Estimates from a network trained on simulations for materials that may not exist:

With ML-r²SCANh, we obtain for GeLu3O11Ra2Sb (Fm-3m, No. 225) a static dielectric constant of 18.2. Calculations on Cs2H3O8PSe (Pc, No. 7) with ML-r²SCAN yield a static dielectric constant of 5.95. Calculations on O18Ti5Zr4 (C2, No. 5) with ML-r²SCAN yield a static dielectric constant of 44.4. With ML-r²SCAN+U and HSE06, we obtain for MnNiO6Sb (P42nm, No. 102) a static dielectric constant of 15.6.